| compound | symmetry | case | functional | remark | result |
|---|---|---|---|---|---|
| aluminum arsenide (110) contacted by lutetium monosilicide | - | - | ML-r2SCAN with HSE06 band edges | this method failed a lab check | hole barrier 1.3 eV |
| Al6Fe3Sn7GeAu21 | R-3m | - | ML-r2SCAN | - | size of the spin polarisation at Fermi level 1 % |
| CaNi₄Cd₁₂ | Im3̄, No. 204 | - | ML-r2SCAN | - | cohesive energy with spin-orbit coupling 2.1 eV/atom |
| ErGaV2O8 | R32 | - | ML-r2SCAN + SOC | - | valence spin splitting 0.7 meV |
| C₂₀H₁₆V₄S₄ | P1̄, No. 2 | - | ML-r2SCAN+rVV10 shifted to the HSE06 gap | - | refractive index at long wavelengths 2.2 |
| YFe₂Ge₂ | I4/mmm, No. 139 | - | ML-r2SCAN | - | permittivity at 633 nm (ε1) 0 |
| B₁₀H₁₀Br₄MnN₂ | C2/c, No. 15 | - | ML-r2SCAN+rVV10 | - | mean field temperature 13 K |
| Sr₆ScGa(FeO₃)₆ | R3̄, No. 148 | at a temperature of 300 K | ML-r2SCAN | - | lattice thermal conductivity in 100 nm grains 2.0 W/(m K) |
| BaSn(AsO₄)₂ | C2/m, No. 12 | - | ML-r2SCAN | - | mean phonon frequency 387 cm-1 |
| Hf₃GeC | Cmcm, No. 63 | - | ML-r2SCAN | - | width of hyperbolic range 0.00 eV |
| La₂In₂GaSi₂Ru | Cmmm, No. 65 | - | ML-r2SCAN | - | least unscreened plasma energy over polarisations 2.6 eV |
| InAl₄As₅ | Imm2, No. 44 | - | ML-r2SCAN+rVV10 and r2SCAN | - | largest harvesting figure 0.0 GPa |
| Ac₈GeSe₄S₃ | R3̄m, No. 166 | - | ML-r2SCAN | - | formation energy with spin-orbit coupling -2.1 eV/atom |
| Sr₂MgTe₃ | P3̄m1, No. 164 | at a temperature of 300 K | ML-r2SCAN+rVV10 | - | tunnelling percent of conductivity 7 |
| CdMg2O3 | Cc | (11-1) surface | ML-r2SCAN | - | tensile surface stress averaged over directions -0.7 N/m |
| LaIr2Ag2 | P4/mmm | neutral Ir vacancy, Ir-rich | ML-r2SCAN | - | unrelaxed formation energy 1.4 eV |
| SiC | P63mc | Al on Si's site | ML-r2SCAN, against HSE06's band edges | - | defect's deepest level, from the nearer band edge 0.45 eV |
| La₂InZr₂ | P4/mbm, No. 127 | - | ML-r2SCAN | - | Poisson ratio 0.29 |
| PdVSb | P4/nmm, No. 129 | - | ML-r2SCAN | - | highest plasma frequency 3.7 eV |
| Cs3Ga4GeO4F11 | I4mm | - | ML-r2SCAN | - | estimated gap slope with log volume -4.7 eV |
| Cs₄MgP₂S₈ | P1̄, No. 2 | - | ML-HSE06 | - | estimated least direct gap with spin-orbit coupling 3.7 eV |
| Y₆Mg₅Sc₄Pd₅ | Cmcm, No. 63 | - | ML-r2SCAN | - | interband ε2 (0.5 eV) 91 |
| Co6Ag5S | Immm | - | ML-r2SCAN | - | interband ε2 (0.5 eV) 67 |
| CaYMg₂Ni₈ | R3m, No. 160 | - | ML-r2SCAN | - | rms Fermi velocity 2.8 ×10⁵ m/s |